Estimates for ideal, clean interfaces

Crystal  Method  Remark  Work of separation (WoS) [J m-2]
Tl(0001) on an InSb(110) substrate  ML-predicted r²SCAN+rVV10  this method failed a lab check: work of separation  0.61
YCuS2(101) on a SrCaGe(001) substrate  ML-predicted r²SCAN+rVV10  -  1.09